Note: every value here is a machine-learned estimate of the named method's result; none was calculated or measured. Some random noise has been added.

For the gallium(010)/Sr-terminated cubic perovskite-structured SrVO₃(001) boundary decorated with 13.7 atoms of B per square nanometre (remark: not checked against measurements), the work of separation expected from surrogate r2SCAN meta-GGA is about 1.3 J/m2.
Density functional theory with surrogate r2SCAN+rVV10 puts the relaxed work of separation (impurity left on the energetically preferred surface) for an overlayer of zinc(0001) on β-NaFeO2-structured lithium gallate (100) with Cl at 3.2 atoms per nm² at the buried interface (remark: this method failed a lab check: a work of adhesion's change between two substrates) at 1.06 J/m2.
Method: surrogate r2SCAN meta-GGA; property: relaxed separation work (lower of the values for leaving the impurity on the film or on the substrate); structure: the tantalum(110)/rhombohedral trifluoride-structured aluminum fluoride (112̄0) stack with 2.9e14 atoms/cm² of N between the layers (remark: not checked against measurements); value: 0.7 J/m2.
For the barium(110)-on-Y-terminated aluminium diboride-structured yttrium diboride (112̄1) interface carrying 2.5e14 S atoms per square centimetre (remark: this method has passed no lab check, and failed one on pairs that react), the work of separation at the surrogate r2SCAN+rVV10 level of theory is 1.08 J/m2.
Q: What is the surrogate r2SCAN meta-GGA relaxed separation work (lower of the values for leaving the impurity on the film or on the substrate) for TiO2-terminated cubic perovskite-structured strontium titanate (001) coated with nickel(001), with an amount of N equivalent to 3/4 ML at the boundary (remark: not checked against measurements)? A: about 0.1 J/m2.
Density functional theory with surrogate r2SCAN+rVV10 puts the work of separation for sodium(110) bonded to B-terminated rhombohedral MoB2-structured molybdenum diboride (0001) with Mg at an areal density of 8.5 nm^-2 in between (remark: this method has passed no lab check, and failed one on pairs that react) at 1.1 J/m2.
